Estimates, from a fitted model

For each compound: ML-estimated Debye characteristic temperature [K]; ML-estimated enthalpy of formation from the elements [eV/atom]; ML-estimated thermal conductivity λ [W/(m K)]
Al1.1C1.71N0.09Ti3, 734, -0.83, 31
Ge₄S₂O (space group Fd3̄m, no. 227), 244, -0.51, 1.4
Fe0.82Co0.18Sb2S4, 242, -0.37, 1.3
Pb₁.₉Bi₀.₁Pd (space group I4/mcm, no. 140), 156, -0.26, 14
Na₂Te₃, 155, -0.62, 0.9
Pd₇Nb₃, 353, -0.38, 44
NdIrBi, 196, -0.75, 3.4
GaHoPt₀.₇₅Co₀.₂₅, 243, -0.95, 11
Mo₀.₀₈I₀.₉₂, 99.1, -0.09, 0.69
Li₀.₃Ta₀.₉₈Nb₀.₀₂S₂ (space group P6₃/mmc, no. 194), 256, -1.29, 3.2
HoOs₂, 270, -0.31, 10
Fe₃IrC, 343, -0.04, 10
SrCu₂Bi₂, 173, -0.35, 19
PrSi₃, 397, -0.50, 17
Mo₃Re₂Ge₃, 362, -0.15, 10
LuCo, 276, -0.27, 37
Li₀.₁K₀.₃WO₃, 342, -2.24, 2.9
NaMgAsO4, 497, -2.24, 3.4
Ba₂Ru₇C₈ (space group P4₂/m, no. 84), 382, 0.04, 13
LiSn4Pd3 (space group P63mc), 220, -0.58, 27
Ta₂Nb₂.₆₁Si₁.₃₉, 315, -0.39, 14
YGe₃Mo, 312, -0.53, 5.8
CdNb₃Te₆, 180, -0.54, 1.3
Cs₃Yb₂YSe₄S₂, 183, -1.95, 1.0
CeRu₄Sn₁₂ (space group Im3̄, no. 204), 257, -0.30, 2.3
NiP₂Mo, 528, -0.60, 22
CeCo₂P₁.₄As₀.₆, 410, -0.98, 4.7
RbNiI₃, 121, -0.86, 0.67
AuP, 185, -0.08, 4.8
YOBiS₂, 238, -1.84, 2.0
Au₂Pb₀.₆₆₅₇Hf₀.₂₈₅₃, 131, -0.21, 11
La₄RuGe₄, 257, -0.90, 1.2